## melt-quenched amorphous Co0.9Sn0.1
ML-r²SCAN results
remark: a learned potential made the glass
mean coordination number: 12.3

## NaCu2AsS4 (I-42m)
ML-r2SCAN with spin–orbit coupling results
valence-band spin-splitting constant: 0.0985 eV Å